Surrogate-model predictions

TiAl3(001) deposited on CuGaSe2(101) by ML-estimated r2SCAN+rVV10 (remark: this method failed a lab check: work of separation) → work of separation (WoS) 1.85 J/m2